Al₀.₅₆₂₅Ga₀.₄₃₇₅As₀.₆₂₅P₀.₃₇₅–Ge heterointerface, coherently strained to (110)-oriented GaAs
functional: ML-HSE06 + spin-orbit coupling
remark: this method failed a lab check
hole barrier from the first layer into the second: -1.1 eV

In0.0625Ga0.9375As0.5625Sb0.4375/MgSe0.8125Te0.1875 on ZnSe(001)
functional: ML-HSE06 + spin-orbit coupling
remark: this method failed a lab check
hole barrier from the first layer into the second: 1.7 eV

In₀.₀₆₂₅Al₀.₉₃₇₅As–In₀.₉₃₇₅Ga₀.₀₆₂₅P heterointerface, coherently strained to (001)-oriented InP
functional: ML-HSE06 + spin-orbit coupling
remark: this method failed a lab check
hole barrier from the first layer into the second: 0.1 eV

GaAs/In0.4375Ga0.5625As0.3125P0.6875 on ZnSe(001)
functional: ML-HSE06 + spin-orbit coupling
remark: this method failed a lab check
hole barrier from the first layer into the second: 0.2 eV

In0.125Ga0.875As0.25Sb0.75/In0.5625Al0.4375As on GaSb(001)
functional: ML-HSE06 + spin-orbit coupling
remark: this method failed a lab check
hole barrier from the first layer into the second: 0.6 eV

Al₀.₇₅Ga₀.₂₅Sb–In₀.₆₈₇₅Ga₀.₃₁₂₅As heterointerface, coherently strained to (001)-oriented InAs
functional: ML-HSE06 + spin-orbit coupling
remark: this method failed a lab check
hole barrier from the first layer into the second: 0.2 eV

GaAs₀.₂₅Sb₀.₇₅–Al₀.₀₆₂₅Ga₀.₉₃₇₅As₀.₄₃₇₅Sb₀.₅₆₂₅ heterointerface, coherently strained to (110)-oriented GaAs₀.₄₃₇₅Sb₀.₅₆₂₅
functional: ML-HSE06 + spin-orbit coupling
remark: this method failed a lab check
hole barrier from the first layer into the second: 0.2 eV

Si₀.₀₉₃₇₅Ge₀.₉₀₆₂₅–Si₀.₀₃₁₂₅Ge₀.₉₆₈₇₅ heterointerface, coherently strained to (001)-oriented Si₀.₅Ge₀.₅
functional: ML-HSE06 + spin-orbit coupling
remark: this method failed a lab check
hole barrier from the first layer into the second: -0.1 eV

MgS₀.₈₁₂₅Te₀.₁₈₇₅–AlAs₀.₂₅Sb₀.₇₅ heterointerface, coherently strained to (001)-oriented In₀.₈₁₂₅Al₀.₁₈₇₅As
functional: ML-HSE06 + spin-orbit coupling
remark: this method failed a lab check
hole barrier from the first layer into the second: -1.7 eV

In₀.₃₁₂₅Ga₀.₆₈₇₅As–In₀.₅Al₀.₁₂₅Ga₀.₃₇₅P heterointerface, coherently strained to (001)-oriented InP
functional: ML-HSE06 + spin-orbit coupling
remark: this method failed a lab check
hole barrier from the first layer into the second: 0.4 eV

Si₀.₉₃₇₅Ge₀.₀₃₁₂₅Sn₀.₀₃₁₂₅–Si₀.₅Ge₀.₅ heterointerface, coherently strained to (001)-oriented ZnSe
functional: ML-HSE06 + spin-orbit coupling
remark: this method failed a lab check
hole barrier from the first layer into the second: -0.2 eV

InP–In₀.₆₈₇₅Ga₀.₃₁₂₅As₀.₇₅Sb₀.₂₅ heterointerface, coherently strained to (001)-oriented InP
functional: ML-HSE06 + spin-orbit coupling
remark: this method failed a lab check
hole barrier from the first layer into the second: -0.8 eV